* TiTl2Fe3PdRh10 (Pmma, orthorhombic): ML-r2SCAN shear modulus G 75 GPa